According to ML-HSE06 + SOC, a ZnS0.4375Te0.5625/Al0.9375Ga0.0625As heterostructure (substrate: Si0.25Ge0.75(001)) (remark: this method failed a lab check) has a valence band offset Ev(ZnS0.4375Te0.5625) − Ev(Al0.9375Ga0.0625As) of 0.2 eV.